Surrogate-model predictions

InP, Coᵢ–Ga_P; surrogate hybrid DFT (HSE06); binding energy Eb for n-type limit, EF = Ec (positive if bound) 0.95 eV
rutile TiO₂, Ga_Ti–Ba_Ti; ML-hybrid DFT (HSE06); binding energy Eb for Ba_Ti⁰ + Ga_Ti⁻¹ ⇌ (Ba_Ti–Ga_Ti)⁻¹ (positive if bound) 0.64 eV